Formula; Space group; System; Theory; Remark; Result
C8H10BaN4O8; P-1, No. 2; -; ML-r2SCAN+rVV10; -; predicted bandgap energy 3.73 eV
Li3PuO4(OH)2·H2O; P21/c, No. 14; -; ML-DFT-r2SCAN; -; bulk elastic modulus 43.2 GPa
cubic Lu2O3(110)/tetragonal SrS2(112) interface; -; -; ML-r2SCAN+rVV10 with HSE06 band edges; -; band offset VBM(film) − VBM(substrate) -2.57 eV
Cu3NbS4 (copper niobium sulfide); P-43m, No. 215; -; ML-HSE06 with spin-orbit coupling where it matters, averaged at 300 K, over all directions; -; average hole effective mass (HSE06) 0.96 mₑ
HfAg2SiO5; P4/nmm, No. 129; -; ML-DFT-HSE06; -; predicted bandgap energy 2.65 eV
Bi2O3 (bismuth oxide); P21/c, No. 14; neutral oxygen vacancy, in the oxygen-rich limit; ML-r2SCAN+rVV10; -; ΔE_f 3.33 eV
ZnPd3V2; P-3m1, No. 164; (10-10) slab; ML-DFT-r2SCAN; -; work function φ 4.38 eV
Mo2Cu2Ta5B2; P-4, No. 81; (110) slab; ML-DFT-r2SCAN; -; work function φ 4.08 eV
film of La(001) on Mg-terminated KMgF3(001); -; -; ML-r2SCAN+rVV10 with HSE06 band edges; -; Schottky barrier to the conduction band 2.41 eV
Li4Y3NpTe8; R-3m; -; ML-DFT-HSE06; -; predicted bandgap energy 1.23 eV
glassy La-Si-O-N (cation ratio La:Si = 52:48, N/(N+O) = 0.17); -; -; ML-DFT-r2SCAN; a learned potential made the glass; predicted bandgap with tail states 3.55 eV
AgZr2N; P1, No. 1; -; ML-PBEsol + SOC; -; electron-phonon resistivity at 300 K 84 uOhm cm
P42/mnm MgF2(110) on C2221 BaNb2O6(010); -; -; ML-r2SCAN+rVV10 with HSE06 band edges; -; band offset VBM(film) − VBM(substrate) -2.54 eV
CdRb2SiSe4; C2/c, No. 15; temperature: 300; ML-r2SCAN+rVV10; -; average lattice thermal conductivity κ_L at 300 K without isotope scattering (Boltzmann transport equation, r2SCAN) 0.34 W/(m·K)
HgBi4P4S; R3m; As on S's site, in the growth that favours it most; ML-r2SCAN+rVV10 with HSE06 band edges; further charges may be stable; midgap formation energy 0.53 eV
Ag3Al8Sr2Ba; P21/c, No. 14; -; ML-DFT-r2SCAN; -; intraband plasma frequency 3.28 eV
Rh2Fe4Al3Mn; Pm-3m, No. 221; -; ML-DFT-r2SCAN; -; bulk elastic modulus 153 GPa
Hf2Rh3C2; C2/m, No. 12; neutral carbon vacancy, in the carbon-rich limit; ML-DFT-r2SCAN; -; ΔE_f 0.49 eV
PtGa3La2Se4O4; P-1, No. 2; -; ML-DFT-HSE06; -; formation energy -1.86 eV/atom
Ac4Se3O; Pm-3m; -; ML-DFT-r2SCAN; without LO-TO splitting; highest optical phonon frequency at Γ 233 cm⁻¹
CdZnTe2(001) covered by PtTe2; -; -; ML-DFT-r2SCAN; -; interfacial energy per unit area (γ_int) 0.65 J/m²
Ca25Si6Sn4S15; P-31m; -; ML-DFT-r2SCAN; -; unscreened plasma frequency ω_p from the r²SCAN functional 1.30 eV
P63/mmc Ru(0001) on F-43m TiPtGe(110); -; -; ML-r2SCAN+rVV10 with HSE06 band edges; this method failed a lab check; Schottky barrier to the conduction band 0.93 eV
LaScO3/KTaO3 interface, (001) orientation, at the in-plane lattice constant of PbSnO3; -; -; an ML model of a dielectric-dependent hybrid + SOC; this method failed a lab check; band offset VBM(first layer) − VBM(second layer) -0.14 eV
ZnS (zinc sulfide); R3m, No. 160; substitutional lithium on the zinc site; ML-DFT-HSE06; further charges may be stable; transition level ε(0/1-) measured from the VBM 0.23 eV
La3Ta2Se; P3m1, No. 156; -; ML-r2SCAN+rVV10; -; intraband plasma frequency 2.32 eV
CrFeTm2O6; P21/c, No. 14; (21-1) slab; ML-DFT-r2SCAN; 4f levels left out; ionisation energy 5.13 eV
CdBiO3; R3, No. 146; native oxygen interstitial; ML-r2SCAN with HSE06 band edges; further charges may be stable; transition level ε(1+/0) measured from the VBM 0.66 eV
InK2BSe4; I-4, No. 82; -; ML-r2SCANh; without LO-TO splitting; highest optical phonon frequency at Γ 568 cm⁻¹
Ba2CaSi2O7; P-421m; -; ML-DFT-r2SCAN; -; average lattice thermal conductivity κ_L at 300 K without isotope scattering (Boltzmann transport equation, r2SCAN) 2.47 W/(m·K)
glassy YScZrHfOx (Y:Sc:Zr:Hf = 61:18:15:6); -; -; ML-r2SCAN+rVV10; a learned potential made the glass; modulus of elasticity in tension 124 GPa
AlGaN2(000-1) covered by TiRe; -; -; ML-DFT-r2SCAN; -; interfacial energy per unit area (γ_int) 1.02 J/m²